Machine-learning estimates, not calculations

crystal & system & theory & binding energy of the 0 complex [eV] \\
\hline
polar orthorhombic HfO2 & Sc_Hf-N_i complex & ML-estimated HSE06 & 0.46 \\